Machine-learning estimates for possibly hypothetical materials (not simulated directly)

## Y$_{2}$Ba$_{3}$Ge$_{8}$Te$_{3}$Se$_{4}$ (space group R3m)
ML-r2SCAN+rVV10 results
mass per unit volume: 5.56 g/cc

## Sc$_{3}$SiN$_{3}$ (space group Cmcm)
ML-DFT (r2SCAN) results
V/N: 12.2 A^3/atom

## PtPdCo$_{4}$Ti$_{6}$Zr$_{3}$ (space group P1)
ML-DFT (r2SCAN) results
B: 147 GPa

## InAuS$_{2}$ (space group P-3m1)
ML-hybrid DFT (HSE06) results
predicted energy gap including spin-orbit interaction: 1.58 eV

## amorphous Si49Co26Ti25 oxynitride with 38% N
ML-r2SCAN+rVV10 results
remark: a learned potential made the glass
average bond distance: 1.871 Å

## Pt$_{4}$Ag$_{21}$Zn$_{12}$La$_{23}$ (space group P-3m1)
ML-DFT (r2SCAN) results
unscreened free-electron (Drude) plasma energy: 2.11 eV

## ZrNi$_{16}$Sr$_{15}$O$_{48}$ (space group P1)
ML-r2SCAN+U shifted to the HSE06 gap results
predicted absorption onset relative to the band gap: 0.095 eV

## trigonal NiTe$_{2}$ (0001) on a cubic PbTiO$_{3}$ (100) substrate
ML-r2SCAN+rVV10 results
minimum distance across the interface d$_{min}$: 3.09 Å

## CaSbTa2O6 (space group P1)
ML-r2SCAN+U and HSE06 results
maximum shear piezoelectric charge constant: 29.0 pC/N

## germanium ditelluride (space group P-3m1)
ML-r2SCAN+rVV10 results
mass per unit volume: 6.49 g/cc

## MnAlInF$_{6}$ (space group P312)
ML-r2SCAN+U and HSE06 results
piezoelectric stress coefficient e$_{33}$ maximized over crystal orientation: 0.31 C/m2

## LaUO2Br2 (space group P4mm)
ML-r2SCAN+U results
splitting between the top valence band and the next same-spin band: 0.007 eV